Compound & Space group & Theory & v$_{m}$ [km/s] \\
\hline
Pt6AlTe2 & P-62m & ML-r2SCAN & 1.54 \\
W$_{7}$Al$_{5}$ & C2/m & ML-r2SCAN & 3.25 \\
CrV3C4 & Pm-3m & ML-r2SCAN & 6.62 \\
YZrAu$_{6}$ & Pmm2 & ML-r2SCAN & 1.85 \\
ZrGa$_{2}$Pb$_{2}$CS$_{5}$ & I4/m & ML-r2SCAN & 2.30 \\
LaYTe3 & Pnma & ML-r²SCAN+rVV10 & 2.28 \\
Sr$_{8}$Nb$_{7}$VFe$_{8}$ & P6/mmm & ML-r2SCAN & 2.27 \\
monoclinic AgZnCoF6 & C2/c & ML-r²SCAN+U & 2.11 \\
Ca$_{3}$Al$_{2}$Si$_{4}$ & C2/m & ML-r2SCAN & 4.41 \\
Ag$_{2}$MnSbTe$_{4}$ & P3m1 & ML-r²SCAN+rVV10 & 1.49 \\
Co$_{4}$InS$_{8}$ & F-43m & ML-r2SCAN & 2.61 \\
EuGePRu$_{2}$ & I4/mmm & ML-r2SCAN & 3.16 \\
Mg$_{3}$BaRh$_{4}$ & P4/mmm & ML-r2SCAN & 2.57 \\
Tl$_{2}$U$_{3}$O$_{8}$(TeO$_{3}$)$_{2}$ & P-1 & ML-r2SCAN & 1.84 \\
GeRh$_{4}$Se$_{7}$ & R-3c & ML-r2SCAN & 2.66 \\
Rh3S8 & R-3 & ML-r2SCAN & 4.02 \\